cubic ZrV (Pm-3m, no. 221), (310)-oriented surface by ML-r2SCAN => workfunction 3.52 eV
monoclinic W3Tl3La2K6O18 (P21/c, no. 14) by ML-r2SCAN => hole effective mass 3.9 m_e
K2AuPuC6 (I4/mmm) by ML-r2SCAN => average electron effective mass 1.50 m_e
non-crystalline Zn0.81W0.13Si0.06O1.32 by ML-r²SCAN+rVV10 (remark: a learned potential made the glass) => per-atom formation energy -1.83 eV per atom
Pm-3m TiRe(110)/I4/mmm Ba2ZrO4(110) interface by ML-r²SCAN+rVV10 with HSE06 band edges (remark: this method failed a lab check) => φBn 0.75 eV
hexagonal GaCdAsO (P63mc, no. 186) by ML-r²SCAN+rVV10 => B0 87 GPa
triclinic Ir6Sn2Ga2Mn6Mg (P1, no. 1) by ML-r2SCAN => enthalpy of formation -0.39 eV per atom
NbAl3 on Si(111), with segregated Ti by ML-r2SCAN => specific interfacial energy 0.86 J m-2
Pnnm OsAs2(010)/R-3c AlF3(0001) interface by ML-r²SCAN+rVV10 (remark: this method failed a lab check) => interface separation energy 0.67 J m-2
InGeSbO6 (P321), (11-21) surface by ML-r2SCAN => surface formation energy 1.39 J m-2
Ca2SiTe4 (Ama2) by ML-HSE06 => estimated bandgap 1.76 eV
tetragonal GaAg2BSe4 (I-4, no. 82), (101)-oriented surface by ML-r²SCAN+rVV10 => valence band maximum below the vacuum level 5.58 eV
GaN channel with a SiO1.71N0.19 dielectric by ML-r²SCAN with hybrid band edges (remark: a learned potential made the glass; this method failed a lab check) => conduction band offset Ec(insulator) − Ec(semiconductor) 3.82 eV
monoclinic Ir3NiSi2 (P21/m, no. 11) by ML-r2SCAN => B0 267 GPa
La2Ta2O7Cl2 (P42/m), O migration by the vacancy mechanism, charge: -2, path: the easiest by ML-r²SCAN on a learned potential's paths => diffusion barrier 0.68 eV
tetragonal PaLi2Cs2S4 (P41, no. 76) by ML-r²SCAN+rVV10 => average electron effective mass 8.4 m_e
CsReO4 (I41/amd), carriers: both by ML-HSE06 with spin-orbit coupling where it matters, averaged at 300 K, over all directions => HSE06 mean hole effective mass mh* 7.9 m_e
Pnma Pt2Ge3(100)/C2/m Ni3Sn4(100) interface by ML-r²SCAN+rVV10 (remark: this method failed a lab check) => interface separation energy 2.79 J m-2
tetragonal Co16Ti5Zr15Hf4 (I-4m2, no. 119), (001)-oriented surface by an ML model of the study of adsorption in HSE06 (starting from r²SCAN's structures) => DFT-HSE06 adsorption energy of atomic hydrogen -1.10 eV
non-crystalline Ge0.78Mg0.14Ti0.08O1.86 by ML-r²SCAN+rVV10 (remark: a learned potential made the glass) => Young's modulus (Y) 61 GPa
Zn(0001) on TaB(101) (CrB structure) by ML-r²SCAN+rVV10 (remark: this method failed a lab check) => work of interfacial separation per unit area 2.67 J m-2
tetragonal Mn2Zr12Hf3Ge10 (I4/mcm, no. 140), (110)-oriented surface by ML-r2SCAN => workfunction 4.17 eV
tetragonal AlGa2BaGe (I4mm, no. 107) by ML-r2SCAN => shear modulus 30.0 GPa
CuCd2GaS4 (Pmn21) by ML-HSE06 => estimated bandgap 1.94 eV
trigonal Ta2LiN3 (P3112, no. 151), (0001)-oriented surface by ML-RPBE => RPBE ΔE_ads(*N) 0.47 eV
hexagonal Pt3MgO7 (P6/mmm, no. 191), (0001)-oriented surface by ML-r²SCAN+rVV10 => valence band maximum below the vacuum level 6.71 eV
1T-TaS2/ML HfSe2 by ML-r²SCAN+rVV10 => energy per unit area to separate the interface into unrelaxed slabs 0.27 J m-2
film of Ga(010) on HfSiO4(100) by ML-r²SCAN+rVV10 with HSE06 band edges => φBn 2.51 eV
MnRh2As (Fm-3m) by ML-r2SCAN => B0 189 GPa
tetragonal AlCd2AgTe4 (I-42m, no. 121), Sn_Al, at the allowed chemical potentials that minimize its formation energy by ML-r²SCAN+rVV10 with HSE06 band edges (remark: further charges may be stable) => defect formation enthalpy with the Fermi energy at midgap 0.67 eV
tetragonal Au5PtSi (P4/mmm, no. 123), (001)-oriented surface by ML-RPBE => RPBE ΔE_ads(*H) 0.16 eV
tetragonal ordered MgTe0.8S0.2 (P42/n, no. 86), temperature: 300 by ML-r2SCAN => isotopically pure average lattice thermal conductivity at room temperature (r2SCAN, BTE) 2.93 W m⁻¹ K⁻¹